Surrogate-model predictions

estimated r2SCAN+rVV10 run on Fddd Sc2Te3(001) on Fd-3m Ca2Ta2O7(110) finished: ideal work of separation = 0.6 J m⁻²
estimated r2SCAN+rVV10 run on R-3m MgCN2(01-12) on P-31m CdAs2O6(10-10) finished: ideal work of separation = 0.8 J m⁻²